Estimates, from a fitted model

For each compound: ML-estimated energy gap [eV]; ML-estimated modulus of compression [GPa]; ML-estimated melting point T_m [kelvins]; ML-estimated thermal conductivity [W/(m K)]
P-3m1 Cs3LuBiBr9 | 3.06 14.2 998 0.252
Te0.95Se0.05 | 0.36 20.1 660 1.30
AgHg0.6Zn1.4AlTe4 | 1.48 44.4 1159 0.88
KCsS | 3.22 18.8 1001 0.90
CaIr0.33Pt0.67O3 | 0.67 160 1676 4.44
orthorhombic Zn2CoO3 (Pmmn, #59) | 2.89 163 1714 5.00
InP0.73Sb0.27 | 0.86 62 1088 9.1
Tl4S5 | 1.47 23.5 662 0.56